# Predictions of a model fitted to DFT (not calculations)

formula & space group & method & SOC-corrected r2SCAN band gap [eV] \\
\hline
Hg$_{4}$Li$_{4}$As$_{4}$Br$_{3}$Cl$_{21}$ & #11 & ML-r2SCAN + spin-orbit coupling & 2.74 \\
cesium chlorochromate & #14 & ML-r2SCAN + spin-orbit coupling & 3.16 \\
Si$_{18}$H$_{13}$BrSe & #160 & ML-r2SCAN + spin-orbit coupling & 2.02 \\
N$_{2}$H$_{7}$Ni$_{4}$Sb$_{3}$O$_{12}$ & #2 & ML-r2SCAN + spin-orbit coupling & 1.59 \\
GdSeCl & #59 & ML-r2SCAN + spin-orbit coupling & 2.44 \\
TlBiSe$_{2}$O$_{8}$ & #148 & ML-r2SCAN + spin-orbit coupling & 3.23 \\
Mg$_{5}$Si$_{2}$O$_{8}$Cl$_{2}$ & #14 & ML-r2SCAN + spin-orbit coupling & 5.82 \\
C9H12N2Hf2Se & P21 & ML-r2SCAN + spin-orbit coupling & 2.88 \\
SnLaSe$_{2}$C & #24 & ML-r2SCAN + spin-orbit coupling & 0.41 \\
Zn$_{2}$Ba$_{2}$ClF$_{7}$ & #11 & ML-r2SCAN + spin-orbit coupling & 5.18 \\
BeRb$_{2}$SiS$_{4}$ & #15 & ML-r2SCAN + spin-orbit coupling & 3.75 \\
Hg$_{9}$H$_{14}$Cl$_{2}$OTi & #4 & ML-r2SCAN + spin-orbit coupling & 1.43 \\